Estimated by a model fitted to DFT

A N–Cu defect pair (N_O–Cu_i) in rutile germanium dioxide (space group P4_2/mnm, no. 136) was studied in ML-HSE06, where its association energy ((N_O-Cu_i)^{1+} formed from N_O^{0} + Cu_i^{1+}, positive means attraction) equals 1.11 eV.
A Pd–Te defect pair (PdGe–TeGe) in germanium-I was studied in ML-estimated HSE06 (remark: shallow levels aren't counted), where its (2+/1+) thermodynamic transition level below the conduction band edge equals 0.74 eV.
An Ag–F defect pair (AgSi–FC) in 4H-silicon carbide was studied in ML-estimated HSE06 (remark: shallow levels aren't counted), where its (1-/2-) thermodynamic transition level below the conduction band edge equals 0.78 eV.
Sn migration by the interstitial mechanism in LaAlO3 (space group R-3c) (rhombohedral, charge 0) was studied in ML-predicted r²SCAN, where its migration barrier equals 0.97 eV.